Estimates from a network trained on simulations (not first-principles results)

When a (11-20) slab of rhombohedral CaSr2Li4Si2P6 (R3, No. 146) is calculated with ML-r2SCAN, the VBM depth below vacuum is 3.39 eV.
We ran ML-r2SCAN on a (11-1) slab of monoclinic ScNa3O3 (C2/m, No. 12) and found that its VBM depth below vacuum is 3.90 eV.
We ran ML-r2SCAN+rVV10 on a (100) slab of orthorhombic potassium nitrate (Pmmn, No. 59) and found that its VBM depth below vacuum is 5.98 eV.
We ran ML-r2SCAN on the (100) surface of CdSnO2(OH)2 (C2/m) and found that its VBM depth below vacuum is 6.13 eV.
We ran ML-r2SCAN+rVV10 on a (10-10) slab of trigonal aluminium sulfide (P-3m1, No. 164) and found that its VBM depth below vacuum is 6.75 eV.
We ran ML-r2SCAN+rVV10 on a (111) slab of cubic strontium nitride (Ia-3, No. 206) and found that its VBM depth below vacuum is 2.06 eV.
When a (110) slab of tetragonal In4ZnSiAs6 (I-42d, No. 122) is calculated with ML-r2SCAN, the VBM depth below vacuum is 5.19 eV.
When a (210) slab of monoclinic C6H15NO4 (C2, No. 5) is calculated with ML-r2SCAN+rVV10, the VBM depth below vacuum is 5.86 eV.
When a (010) slab of monoclinic TaRb3Se4 (C2/c, No. 15) is calculated with ML-r2SCAN+rVV10, the VBM depth below vacuum is 4.32 eV.
We ran ML-r2SCAN+rVV10 on a (0001) slab of trigonal Mn2SCl2 (P-3m1, No. 164) and found that its VBM depth below vacuum is 6.25 eV.
When a (0001) slab of rhombohedral CuNi3CsS8 (R-3m, No. 166) is calculated with ML-r2SCAN+U, the VBM depth below vacuum is 3.20 eV.
We ran ML-r2SCAN on a (011) slab of orthorhombic IrSc3O7 (C2221, No. 20) and found that its VBM depth below vacuum is 5.67 eV.